Machine-learning estimates, not calculations

[ML-estimated HSE] monoclinic zirconium(IV) oxide (P21/c), carbon dopant on a zirconium site next to an oxygen vacancy: binding energy Eb (C_{Zr}⁻² + V_{O}⁺¹ -> (C_{Zr}-V_{O})⁻¹, positive means attraction) = 1.87 eV
[ML-estimated HSE] 4H-carborundum, chlorine dopant on a carbon site next to the lithium interstitial: binding energy Eb (neutral pair from neutral constituents, positive means attraction) = 1.8 eV
[ML-predicted HSE] α-Al2O3 (R-3c), Be on Al's site next to In on Al's site: binding energy Eb (Be_{Al}⁰ + In_{Al}⁰ -> (Be_{Al}-In_{Al})⁰, positive means attraction) = 0.23 eV
[ML-HSE] monoclinic hafnium(IV) oxide (P21/c), niobium dopant on a hafnium site next to a niobium dopant on a hafnium site: binding energy Eb (Nb_{Hf}⁻¹ + Nb_{Hf}⁻¹ -> (Nb_{Hf}-Nb_{Hf})⁻², positive means attraction) = -0.09 eV
[ML-predicted HSE] cubic scandium sesquioxide (Ia-3), strontium dopant on a scandium site next to the nickel interstitial: binding energy Eb (Sr_{Sc}⁻¹ + Ni_{i}⁺¹ -> (Sr_{Sc}-Ni_{i})⁰, positive means attraction) = 0.45 eV
[estimated HSE] alpha-quartz silicon(IV) oxide, gallium dopant on a silicon site next to a niobium dopant on a silicon site: binding energy Eb (Ga_{Si}⁻¹ + Nb_{Si}⁻¹ -> (Ga_{Si}-Nb_{Si})⁻², positive means attraction) = -0.74 eV
[surrogate HSE] wurtzite gallium mononitride (P63mc), zinc dopant on a gallium site next to the copper interstitial: binding energy Eb (Zn_{Ga}⁻¹ + Cu_{i}⁺² -> (Zn_{Ga}-Cu_{i})⁺¹, positive means attraction) = 1.49 eV
[surrogate HSE] cubic aluminium arsenide, calcium dopant on an aluminum site next to an aluminum vacancy: binding energy Eb (neutral pair from neutral constituents, positive means attraction) = 1.03 eV
[estimated HSE] monoclinic gallium sesquioxide, nitrogen interstitial next to the oxygen self-interstitial: binding energy Eb (N_{i}⁺¹ + O_{i}⁺¹ -> (N_{i}-O_{i})⁺², positive means attraction) = 0.51 eV
[estimated HSE] w-aluminium nitride, calcium dopant on an aluminum site next to a tin dopant on an aluminum site: binding energy Eb (neutral pair from neutral constituents, positive means attraction) = 4.2 eV
[estimated HSE] BN (F-43m), Ge on B's site next to a vacancy of N: binding energy Eb (Ge_{B}⁺¹ + V_{N}⁻¹ -> (Ge_{B}-V_{N})⁰, positive means attraction) = 5.07 eV
[ML-predicted HSE] tetragonal hafnium(IV) silicate (I41/amd), cadmium dopant on a hafnium site next to a silicon vacancy: binding energy Eb (Cd_{Hf}⁻² + V_{Si}⁻¹ -> (Cd_{Hf}-V_{Si})⁻³, positive means attraction) = -0.21 eV
[ML-predicted HSE] diamond (carbon), substitutional silicon atom next to the beryllium interstitial: binding energy Eb (Si_{C}⁰ + Be_{i}⁰ -> (Si_{C}-Be_{i})⁰, positive means attraction) = 0.08 eV
[ML-HSE] zircon-type ZrSiO4, nitrogen dopant on an oxygen site next to the beryllium interstitial: binding energy Eb (N_{O}⁰ + Be_{i}⁺² -> (N_{O}-Be_{i})⁺², positive means attraction) = 0.31 eV
[ML-estimated HSE] cubic diindium trioxide, potassium dopant on an indium site next to a sulfur dopant on an oxygen site: binding energy Eb (K_{In}⁰ + S_{O}⁺⁴ -> (K_{In}-S_{O})⁺⁴, positive means attraction) = 4.66 eV
[surrogate HSE] rutile titanium(IV) oxide (P42/mnm), rhenium dopant on a titanium site next to an antimony dopant on a titanium site: binding energy Eb (Re_{Ti}⁺¹ + Sb_{Ti}⁺¹ -> (Re_{Ti}-Sb_{Ti})⁺², positive means attraction) = 0.02 eV